# Approximate values from a learned model

compound	space group	method	intraband plasma frequency [eV]
LaGeAs3	Pbca	ML-r2SCAN	2.36